Surrogate-model predictions

| Crystal | System | Functional | Remark | Result |
|---|---|---|---|---|
| monoclinic HfO2 | P on O's site next to interstitial H | ML-estimated HSE06 | shallow levels aren't counted | ε(0/-2) above the valence band maximum 4.54 eV |
| α-quartz SiO2 | Al on Si's site next to I on O's site | surrogate HSE06 | shallow levels aren't counted | thermodynamic charge transition level (+2/+1) from the valence band 0.81 eV |
| β-Si3N4 | S occupying one N site and Ga at a site normally held by N side by side | surrogate HSE06 | shallow levels aren't counted | ε(+2/+1) referenced to the valence band edge 1.32 eV |